Q: What does ML-DFT (r2SCAN) give for the (3 3 1) surface of PtRh7 (space group Fm-3m)?
A: The workfunction is 4.82 eV.

Task: estimate the ML-r²SCAN+rVV10 result for In2N6ScW4 (space group P2/m).
Answer: estimated electronic band gap 0.00 eV

Task: estimate the ML-DFT (r2SCAN) result for Y2CoN2 (space group I4/mmm).
Answer: room-temperature resistivity 32.6 μΩ cm

Task: estimate the ML-DFT (r2SCAN) result for AgCuF6Pt (space group P42nm).
Answer: conduction-band effective mass 1.63 m0

Task: estimate the ML-DFT (r2SCAN) result for the (11-21) surface of Nb2GaB6 (space group P6/mmm).
Answer: workfunction 4.50 eV

Q: What does ML-DFT (r2SCAN) give for InSn5 (space group Cmmm)?
A: The intraband plasma frequency is 9.37 eV.

Q: What does ML-DFT (r2SCAN) give for Mn2SnSe4 (space group Pnma) (remark: without LO-TO splitting)?
A: The ω_max(Γ) is 256 cm⁻¹.

Q: What does ML-hybrid DFT (HSE06) give for LaAgSn (space group P63mc)?
A: The estimated electronic band gap is 0.00 eV.

Q: What does ML-DFT (r2SCAN) give for the (100) surface of MnIr3Ga (space group C2/c)?
A: The γ_surf is 2.08 J m-2.

Task: estimate the ML-DFT (PBEsol) result for LiSc3Nb2AlO5 (space group P-3m1).
Answer: enthalpy of formation -2.47 eV atom⁻¹

Task: estimate the ML-PBEsol with spin–orbit coupling result for HfN3Tm2 (space group Immm).
Answer: room-temperature resistivity 12.6 μΩ cm

Task: estimate the ML-HSE06 with spin–orbit coupling result for the GaSb0.4375As0.5625–In0.25Ga0.75As0.6875Sb0.3125 heterointerface on InP(001) (remark: this method failed a lab check).
Answer: valence band offset E_v(first layer) − E_v(second layer) 0.04 eV